All values below are estimates from a machine-learned model of what the named method would give, not calculations or measurements. Some random noise has been added.

Estimated association energy (neutral defects, isolated defects minus complex) for the palladium–aluminum complex (Pdᵢ–Al_C) in cubic diamond (carbon) (ML-estimated HSE06 hybrid DFT): about 6.10 eV.
The ML-estimated HSE06 hybrid DFT number for the pair binding energy for neutral pair from neutral constituents (positive = bound) of Mo on W's site next to interstitial Ni in 2H-WSe2 (P63/mmc) is 1.3 eV.
The entry for S on O's site next to interstitial Ag in HfO2 (Pca21) records the ML-estimated HSE06 hybrid DFT association energy for neutral pair from neutral constituents (energy released on pairing) as about 0.3 eV.
In the ML-estimated HSE06 hybrid DFT description of the C–Cd complex (C_O–Cd_La) in rhombohedral AlLaO3 (R-3c), the binding energy E_b (energy cost of separating the pair) for neutral defects is 0.61 eV.
The pair binding energy (isolated defects minus complex) for neutral defects obtained with ML-estimated HSE06 hybrid DFT for aluminum-site scandium adjacent to nitrogen-site chlorine (Sc_Al–Cl_N) in wurtzite AlN (P63mc, #186) is 0.8 eV.
